Estimated by a model fitted to DFT

formula & symmetry & case & theory & result \\
\hline
baddeleyite-type hafnium oxide & - & N$_{\mathrm{O}}$–B$_{\mathrm{Hf}}$ pair & surrogate HSE & association energy (positive means attraction) for neutral defects 2.45 eV \\
4H-SiC & P63mc & P on C's site next to Pd on Si's site & ML-estimated HSE & association energy (positive means attraction) for P$_{\mathrm{C}}^{•}$ + Pd$_{\mathrm{Si}}$′ -> (P$_{\mathrm{C}}$-Pd$_{\mathrm{Si}}$)$^{×}$ 0.97 eV \\
silicon (Si) & - & Cu$_{\mathrm{i}}$–Cr$_{\mathrm{i}}$ pair & ML-estimated HSE & association energy (positive means attraction) for neutral defects 0.66 eV \\
aluminum nitride (AlN) & - & Si$_{\mathrm{N}}$–C$_{\mathrm{N}}$ pair & ML-predicted HSE & association energy (positive means attraction) for E$_F$ at the VBM 1.32 eV \\